A fitted model's guesses for materials that may not exist:

With an ML model of the study of adsorption in HSE06+D4 (starting from r2SCAN's structures), we obtain for the (001) surface of Ag2ZnSiO4 (space group Pc) an adsorption energy of O by HSE06+D4 of 3.63 eV.